Estimates, from a fitted model

For each compound: ML-estimated compression modulus [GPa]; ML-estimated Hill shear modulus [GPa]; ML-estimated melting point [kelvins]; ML-estimated Debye temperature Θ_D [K]
Ti$_{0.2}$Mn$_{0.8}$C$_{0.98}$: 230 150 2099 760
YBP$_{3}$ (space group P4mm): 90 57 1436 444
Mn$_{3.8}$Sn$_{0.2}$: 120 69 1477 405
KCl0.92F0.08: 19 10 982 235
Ga$_{2}$HgAs$_{4}$S$_{10}$: 22 13 765 202
FeLaO$_{2}$: 110 51 1917 359
CaBiIO$_{2}$: 41 21 1325 202
CuAgO1.92S0.08: 80 17 1047 216